# Surrogate-model predictions for real and hypothetical materials (not simulated directly)

[ML-RPBE] Sb2Be3Al (P63/mmc), (0001) surface plane: RPBE adsorption energy of H = -0.14 eV
[ML-DFT (r2SCAN)] Co3Bi2Sb (Cmcm), (130) surface plane: S adsorption energy (r2SCAN) = -1.18 eV
[ML-DFT (r2SCAN)] Pr7Hg3 (P63mc), (10-10) surface plane: NH3 adsorption energy (r2SCAN) = -0.99 eV
[ML-RPBE] SrCo4B4 (P42/n), (111) surface plane: RPBE adsorption energy of H = -0.67 eV
[an ML model of the study of adsorption in HSE06 (starting from r2SCAN+rVV10's structures)] CaPdZn2 (Pnma), (301) surface plane: HSE06 ΔE_ads(S) = -2.02 eV
[ML-RPBE] La2Al2Zn3Fe29 (P63/mmc), (20-21) surface plane: RPBE adsorption energy of O = -1.64 eV
[an ML model of the study of adsorption in HSE06+D4 (starting from r2SCAN's structures)] BaLaCuS3 (Cmcm), (027) surface: ΔE_ads(CO) at the HSE06-D4 level = -0.57 eV
[ML-RPBE] PdTa (P4/mmm), (101) surface plane: RPBE adsorption energy of H = -0.64 eV
[ML-RPBE] Sr12Ti14Zn23Ni4Ag3 (P63mc), (20-21) surface: RPBE adsorption energy of H = -0.78 eV
[ML-DFT (r2SCAN)] YBa6O8 (Fm-3m), (111) surface plane: CH3 adsorption energy (r2SCAN) = -0.41 eV
[ML-RPBE] Sr2Pt4SiSb2 (I-4m2), (001) surface plane: ΔE_CO* (RPBE) = -0.69 eV
[an ML model of the study of adsorption in HSE06 (starting from r2SCAN's structures)] SrMg4O5 (Cmm2), (221) surface plane: HSE06 ΔE_ads(F) = -0.44 eV
[ML-BEEF-vdW, on RPBE's structures] Sr4Zn3PbW2O15 (P-6c2), (20-21) surface plane: BEEF-vdW adsorption energy of CO = -0.71 eV
[ML-DFT (r2SCAN)] Fe2Pt4AsSi (R-3m), (11-20) surface: S adsorption energy (r2SCAN) = -1.47 eV
[ML-RPBE] CaAl2S4 (Cccm), (011) surface plane: RPBE adsorption energy of H = 1.58 eV
[ML-BEEF-vdW, on RPBE's structures] fcc Ga, (111) surface plane: BEEF-vdW chlorine adsorption energy E_ads = -0.65 eV